Surrogate-model predictions

Task: estimate the surrogate r²SCAN+rVV10 result for magnesium germanium arsenide (110) (I-42d) covered by iron rhodium (100) (Pm-3m) (remark: this method failed a lab check: work of separation).
Answer: W<sub>sep</sub> 2.5 J/m²